formula & space group & case & theory & antisite pair formation energy (nearby sites) [eV] \\
\hline
CoPdTe4 & C2/m & pair of Te_Pd and Pd_Te antisite defects, charge: 0 & ML-r2SCAN & 1.88 \\
Be4Pd2Se5S & P-4m2 & Pd and Be on each other's sites, charge: 0 & ML-r2SCAN+rVV10 & 0.88 \\